Estimates, from a fitted model

# ML-estimated band gap [eV]; ML-estimated coefficient of thermal conductivity [W m⁻¹ K⁻¹]; ML-estimated Debye characteristic temperature [K]
Mg₁.₂₅InNi₀.₇₅SbO₆: 3.1 6.1 522
Os₂K₃S₁₁: 1.5 1.90 191
In0.46Al0.54N: 3.0 26.3 575
Pb₂PtK₂Br₁₀: 1.9 0.435 110
Cs2Sn0.93Ga0.07I5.97: 1.2 0.405 98.3
SrSnGe₀.₉₄Si₀.₀₆O₅: 4.3 2.57 414
GeS0.51Se0.49: 1.3 1.54 240
InTlSe₃: 1.4 0.60 151